Estimated by a model fitted to DFT

Compound & System & Method & Remark & (0/+) defect level above the top of the valence band [eV] \\
\hline
monoclinic HfO$_2$ & $\mathrm{Y_{Hf}}$-$\mathrm{P_{Hf}}$ associate & ML-estimated HSE06 & shallow levels aren't counted & 0.58 \\